* Zr<sub>2</sub>Li<sub>6</sub>S<sub>3</sub>O<sub>4</sub> (space group P2<sub>1</sub>2<sub>1</sub>2<sub>1</sub>): ML-r2SCAN and r2SCAN+rVV10 static dielectric constant 13
* Mo<sub>3</sub>Fe<sub>2</sub>LiClO<sub>14</sub> (space group C2/c): ML-r2SCAN static dielectric constant 11
* Bi<sub>2</sub>Ba<sub>2</sub>O<sub>5</sub> (space group Pnma): ML-r2SCAN static dielectric constant 15
* Sr2Bi2O5 (space group Ima2): ML-HSE06 static dielectric constant 20
* CdMgFr<sub>2</sub>Br<sub>6</sub> (space group P-1): ML-r2SCAN and r2SCAN+rVV10 static dielectric constant 9
* Na2Nb2Ni3PbO12 (space group P-1): ML-r2SCAN+U and HSE06 static dielectric constant 16
* Cr<sub>2</sub>Mn<sub>2</sub>HfSiO<sub>8</sub> (space group Fd-3m): ML-r2SCAN+U, with HSE06's ε∞ static dielectric constant 13
* AlInAg<sub>2</sub>Se<sub>4</sub> (space group I-4): ML-r2SCAN and r2SCAN+rVV10 static dielectric constant 10
* BeNa<sub>2</sub>K<sub>2</sub>P<sub>2</sub> (space group C2/m): ML-r2SCAN+rVV10 static dielectric constant 8
* InZn<sub>2</sub>NaK<sub>4</sub>As<sub>4</sub> (space group Ama2): ML-r2SCAN and r2SCAN+rVV10 static dielectric constant 13
* ZnCaBaSe<sub>3</sub> (space group Immm): ML-r2SCAN static dielectric constant 14
* Mg5Se3S2 (space group R-3m): ML-r2SCAN and r2SCAN+rVV10 static dielectric constant 15
* Ag2SrSiTeS3 (space group P3): ML-r2SCAN static dielectric constant 13
* ClSmPdO<sub>3</sub> (space group P2<sub>1</sub>2<sub>1</sub>2<sub>1</sub>): ML-HSE06 static dielectric constant 13
* Mg16HfTi7O32 (space group C2): ML-r2SCAN static dielectric constant 15
* NbLuO<sub>4</sub> (space group P2/c): ML-r2SCAN static dielectric constant 19
* quadruple perovskite ErCu₃Fe₄O₁₂: ML-r2SCAN+U and PBEsol+U static dielectric constant 42
* BaMgGe8O18 (space group C2): ML-r2SCAN static dielectric constant 9
* AlSc<sub>2</sub>K<sub>3</sub>F<sub>12</sub> (space group P-1): ML-r2SCAN static dielectric constant 7
* MoCsF<sub>4</sub> (space group P2<sub>1</sub>/c): ML-r2SCAN+U and HSE06 static dielectric constant 6.0
* SnTiNa<sub>2</sub>Rb<sub>2</sub>O<sub>6</sub> (space group P-1): ML-r2SCAN and HSE06 static dielectric constant 9
* AuOF (space group R-3): ML-r2SCAN static dielectric constant 4.9
* Ba<sub>3</sub>As<sub>2</sub>S<sub>6</sub> (space group Cmc2<sub>1</sub>): ML-r2SCAN+rVV10, with PBEsol+U's ε∞ static dielectric constant 13
* K3PS4 (space group P-421c): ML-r2SCAN static dielectric constant 7
* RbSbO<sub>3</sub> (space group P4/nmm): ML-r2SCAN and r2SCAN+rVV10 static dielectric constant 9
* WK<sub>2</sub>Cl<sub>6</sub> (space group C2/m): ML-r2SCAN+U+rVV10 and HSE06 static dielectric constant 6.4
* Ca<sub>4</sub>SrS<sub>5</sub> (space group C2/m): ML-r2SCAN static dielectric constant 11
* CdNaRbO<sub>2</sub> (space group P-1): ML-r2SCAN and HSE06 static dielectric constant 10
* HfTl<sub>2</sub>F<sub>6</sub> (space group C2/m): ML-r2SCAN and HSE06 static dielectric constant 18
* HfTaP<sub>3</sub>O<sub>12</sub> (space group Pca2<sub>1</sub>): ML-r2SCAN+U and HSE06 static dielectric constant 9
* Ni<sub>3</sub>ZnNb<sub>2</sub>Ge<sub>3</sub>O<sub>15</sub> (space group P-1): ML-r2SCAN+U, with HSE06's ε∞ static dielectric constant 15
* UScS<sub>4</sub> (space group R-3m): ML-r2SCANh static dielectric constant 23